Formula  Symmetry  System  Method  Remark  Result
RhSbO4  I41md  -  ML-r²SCAN+U and HSE06  -  high-frequency relative permittivity 5.44
InAlAs2(001) with an Y5Sn3 overlayer  -  -  ML-r²SCAN  -  interface energy -0.85 J/m2
interface of GaP0.5625Sb0.4375 with AlAs, pseudomorphic on In0.375Ga0.625As(001)  -  -  ML-HSE06 with spin–orbit coupling  this method failed a lab check  valence band offset of GaP0.5625Sb0.4375 with respect to AlAs 0.75 eV
C2/m SrBi2O4(100) on P63/mmc BaNiO3(10-10)  -  -  ML-r²SCAN+rVV10  this method failed a lab check  work of separation W_sep 0.42 J/m2
Tl(0001)/tetragonal zirconia-structured HfO2(101) interface  -  -  ML-r²SCAN+rVV10 with HSE06 band edges  -  n-type SBH 1.71 eV
Y4Si2O7S3  I41/amd  nitrogen substitutional on oxygen, growth conditions most conducive to defect formation  ML-r²SCAN with HSE06 band edges  further charges may be stable  defect formation enthalpy with the Fermi energy at midgap 0.42 eV
amorphous Ga59Ni41 oxide  -  -  ML-r²SCAN with HSE06's shift  a learned potential made the glass; this method failed a lab check  estimated optical band gap (Tauc) 3.42 eV
Pb2PuMoO8  P21/c  temperature: 300 K  ML-r²SCAN  -  κL (isotopically pure) 1.07 W m⁻¹ K⁻¹
W2Co6Ca  Fmmm  Co migration by the vacancy mechanism, path: the easiest  ML-r²SCAN on a learned potential's paths  -  migration energy 1.30 eV
Na(110)/HfSiO4(101) interface  -  -  ML-r²SCAN+rVV10  this method failed a lab check  work of separation W_sep 1.07 J/m2
(10-12) KNbO2 surface  P63/mmc  -  ML-r²SCAN+rVV10  -  E_surf 1.24 J/m2
H-terminated diamond(001) with a Zr2Rh overlayer  -  -  ML-r²SCAN with HSE06 band edges  this method failed a lab check  n-type SBH 4.09 eV
Na(110)/Ti-ended Ti3SiC2(0001) interface  -  -  ML-r²SCAN+rVV10  this method failed a lab check  work of separation W_sep 1.41 J/m2
Sr2BeZn6P6  Fd-3m  -  ML-r²SCAN  -  electron effective mass m* 0.38 mₑ
(100) La5AlS4 surface  I4/m  -  ML-r²SCAN+rVV10  -  E_vac − EF 2.64 eV
NbV5C6  C2/m  (131) surface  ML-r²SCAN  -  r²SCAN ΔE_ads(H) -0.03 eV
tetragonal BaTe2(112)/chalcopyrite MgGeAs2(110) junction  -  -  ML-r²SCAN+rVV10 with HSE06 band edges  -  valence band offset of BaTe2 with respect to MgGeAs2 0.33 eV
melt-quenched amorphous Se0.65As0.28In0.07  -  -  ML-r²SCAN with HSE06's shift  a learned potential made the glass; this method failed a lab check  estimated optical band gap (Tauc) 1.51 eV
LiF  F-43m  -  ML-r²SCAN  -  r2SCAN electronic dielectric constant 1.86
K2BaCeS4  Imma  -  ML-r²SCAN+rVV10  -  estimated electronic band gap 1.19 eV
monolayer BiOI on PdBi2  -  -  ML-r²SCAN+rVV10 with HSE06 band edges  this method failed a lab check  n-type SBH -0.48 eV
Ba3Sc2NpO9  P-3m1  -  ML-r²SCAN  -  electron effective mass m* 24.1 mₑ
interface of PbHf0.5Ti0.5O3 with Ba0.5Sr0.5HfO3, pseudomorphic on Ba0.5Sr0.5ZrO3(001)  -  -  an ML model of a dielectric-dependent hybrid with spin–orbit coupling  this method failed a lab check  valence band offset of PbHf0.5Ti0.5O3 with respect to Ba0.5Sr0.5HfO3 1.21 eV
monoclinic Ni3Sn4(001)/cubic ZnTe(110) contact  -  -  ML-r²SCAN+rVV10 with HSE06 band edges  this method failed a lab check  n-type SBH 1.27 eV